According to ML-DFT-r2SCAN, Rh9Ta2Zr in P4/mmm has an average interband ε₂ between 800 and 2500 nm of 31.2.